Compound  Space group  Method  Refr. index
CoMg4H8N6Te4  P-1  ML-r2SCAN+rVV10 and HSE06  2.12
Tl3AsO4 (thallous arsenate)  P6_3  ML-r2SCAN meta-GGA  2.08